Learned estimates of DFT results for materials that may not exist

| crystal | symmetry | method | ΔH_f (incl. SOC) [eV per atom] |
|---|---|---|---|
| cubic NiTa2Si2 | Fm-3m, no. 225 | ML-DFT-r2SCAN | -0.56 |
| cubic Au2Pb6BiCu2TaO4 | Fm-3m, no. 225 | ML-DFT-r2SCAN | -0.67 |
| tetragonal PdIr2Sc | P4/mmm, no. 123 | ML-DFT-r2SCAN | -0.62 |
| HfTiCr4 | F-43m | ML-DFT-r2SCAN | 0.11 |
| tetragonal IrRu6Pd | P4/mmm, no. 123 | ML-DFT-r2SCAN | 0.13 |
| monoclinic AuRh9Ru9PdGa4 | P21, no. 4 | ML-DFT-r2SCAN | -0.14 |
| SrK2Te2 | C2/c | ML-r2SCAN+rVV10 | -1.47 |
| tetragonal Cu2MgBa2Tl2O8 | I4/mmm, no. 139 | ML-DFT-r2SCAN | -1.65 |
| tetragonal Yb2SiAgPd | P4/nmm, no. 129 | ML-DFT-r2SCAN | -0.65 |
| monoclinic CrScAu2S4 | C2/c, no. 15 | ML-DFT-r2SCAN | -1.00 |
| InGa3Cu3Ag3 | R-3m | ML-DFT-r2SCAN | 0.05 |
| orthorhombic Rb2GeP2O8 | Pmm2, no. 25 | ML-DFT-r2SCAN | -2.31 |